Every entry in this file is a machine-learned estimate of what the listed functional would return, not a calculated or measured result. Some random noise has been added.

The table lists the ML-HSE06 binding energy (positive means attraction) for neutral pair from neutral constituents for the Au-F pair (Auᵢ–Fᵢ) in zinc-blende Si₀.₅Ge₀.₅ (F-43m, alloy with ordered site occupancy) as 1.7 eV.
In the ML-HSE06 description of an interstitial Mo atom trapped by the vacancy-dopant cluster Sb3V in diamond cubic Si (Fd-3m), the sequential binding energy (energy with which the preformed neutral cluster holds one further neutral interstitial) is 2.0 eV.
The ML-HSE06 result for the pair binding energy (energy released on pairing) for neutral defects of substitutional Na next to substitutional Hf in Ge is 2.10 eV.
The table lists the ML-HSE06 pair binding energy (neutral defects, > 0 is attractive) for Ru replacing Ge adjacent to As replacing Si in zincblende SiGe (No. 216, ordered alloy phase) as 1.47 eV.
The binding energy (positive if they attract) (between neutral defects) obtained with ML-HSE06 for a complex of Al at an interstitial site and a Ge monovacancy in zinc-blende GeSi (an ordered alloy) is 4.2 eV.
Note that the ML-HSE06 pairing energy for neutral pair from neutral constituents (> 0 is attractive) for a Liᵢ-Co_Ge pair in zinc-blende Si₀.₅Ge₀.₅ (F4̄3m, an ordered alloy) is about 1.4 eV.
This section concerns one B atom in an interstitial position attached to the dopant-decorated vacancy SiV in diamond-cubic germanium (remark: all defects neutral), whose incremental interstitial binding energy in ML-HSE06 is 6.08 eV.
As for Sr on Si's site next to interstitial H in diamond cubic Si (Fd-3m), the binding energy (neutral pair from neutral constituents, positive = bound) with ML-HSE06 comes out at 2.4 eV.
According to ML-HSE06, the binding energy (positive if they attract) (between neutral defects) for a Cl–Ni defect pair (Cl_i–Ni_i) in α-Ge equals 0.45 eV.
